Surrogate-model predictions

formula, method, remark, result
FeNi(101) [P4/mmm]/KLaS2(10-14) [R-3m], ML-predicted r2SCAN+rVV10, this method failed a lab check: work of separation, work per unit area to separate the interface into two free surfaces 1.27 J m-2
P63/mmc Hf(0001) on Ibam Ba2ZnBi2(011), ML-predicted r2SCAN+rVV10, this method failed a lab check: work of separation, work per unit area to separate the interface into two free surfaces 1.84 J m-2
Pm-3m SrHg(111) on P6/mmm LaZn5(11-21), ML-predicted r2SCAN+rVV10, -, work per unit area to separate the interface into two free surfaces 1.64 J m-2
P4mm BaTiO3(100) on P4/nmm TmOI(001), ML-predicted r2SCAN+rVV10, -, work per unit area to separate the interface into two free surfaces 0.54 J m-2
Mo3Al2C(100) [P4_132]/SiO2(001) [P4_12_12], ML-predicted r2SCAN+rVV10, this method failed a lab check: work of separation, work per unit area to separate the interface into two free surfaces 2.52 J m-2
TaN(10-11) [P-62m]/NbAs(001) [I4_1md], ML-predicted r2SCAN+rVV10, -, work per unit area to separate the interface into two free surfaces 3.86 J m-2
Ga(010) in contact with aluminium diboride-structured ScB2(10−11), ML-predicted r2SCAN+rVV10, "this method has passed no lab check, and failed one on pairs that react", reversible work per unit area to separate the interface into two free surfaces 2.31 J m-2
Fm-3m Co(110) on P3121 AlAsO4(10-12), ML-predicted r2SCAN+rVV10, this method failed a lab check: work of separation, work per unit area to separate the interface into two free surfaces 2.11 J m-2
Ce(111) in contact with Sr-ended cubic perovskite-structured SrMoO3(001), ML-predicted r2SCAN+rVV10, "this method has passed no lab check, and failed one on pairs that react", reversible work per unit area to separate the interface into two free surfaces 1.78 J m-2
Ti3Se4(10-10) [P6_3/m]/ZrIr3(111) [Pm-3m], ML-predicted r2SCAN+rVV10, -, work per unit area to separate the interface into two free surfaces 2.35 J m-2
CuAlTe2(110) [I-42d]/Ca2PI(10-14) [R-3m], ML-predicted r2SCAN+rVV10, -, work per unit area to separate the interface into two free surfaces 0.67 J m-2
Co(10-11) [P6_3/mmc]/W2C(010) [Pbcn], ML-predicted r2SCAN+rVV10, -, work per unit area to separate the interface into two free surfaces 4.74 J m-2
YB2(10-11) [P6/mmm]/La(110) [Fm-3m], ML-predicted r2SCAN+rVV10, -, work per unit area to separate the interface into two free surfaces 1.91 J m-2
HfIr3(100) [Pm-3m]/MnTe(10-12) [P6_3/mmc], ML-predicted r2SCAN+rVV10, this method failed a lab check: work of separation, work per unit area to separate the interface into two free surfaces 2.84 J m-2
LiO(10-12) [P6_3/mmc]/MgSe2(100) [Pa-3], ML-predicted r2SCAN+rVV10, -, work per unit area to separate the interface into two free surfaces 1.19 J m-2
FePd(001) [P4/mmm]/MoN(10-10) [P6_3mc], ML-predicted r2SCAN+rVV10, -, work per unit area to separate the interface into two free surfaces 4.62 J m-2